Machine-learning estimates (not simulated directly):

At the ML-r2SCAN level, the Ni3Mo–HfO2 interface (remark: a learned potential made the glass) shows a unrelaxed work of separation of 2.02 J/m².

At the ML-r²SCAN+rVV10 level, YKPoS (R-3m) shows a bulk modulus of 40.3 GPa.

At the ML-r²SCAN+rVV10 with HSE06 band edges level, Mg at the Nd position in rhombohedral Nd2RbCsTe2S2 (R-3m, rhombohedral) (remark: further charges may be stable; 4f levels left out) shows a transition level above valence band (0/-1) of 0.44 eV.

At the ML-HSE06 level, rhombohedral PdNa2F6 (R-3, rhombohedral) shows an electronic permittivity of 2.28.

At the ML-r²SCAN with HSE06 band edges level, PtSn2 on a ZnO(000-1) substrate (remark: this method failed a lab check) shows an electron barrier of 0.44 eV.

According to ML-r²SCAN+rVV10, trigonal SiO2(10-11) on top of Cu2O(111) (remark: this method failed a lab check) has a work of separation of 2.17 J/m².

According to ML-r²SCAN+rVV10 with HSE06 band edges, the KI(100)/monoclinic ZrO2(110) heterointerface has a valence offset (film less substrate) of 0.79 eV.

According to ML-r²SCAN with HSE06 band edges, a S self-interstitial in orthorhombic ScAsS4 (Cmcm, orthorhombic) (remark: further charges may be stable) has a transition level above valence band (0/-1) of 1.81 eV.